# Machine-learning estimates for materials that may not exist (not simulated directly)

With ML-r2SCAN, we obtain for Sr2TaTiRu2O12 (P1) a predicted minimum vertical gap between the valence and conduction bands of 0.71 eV.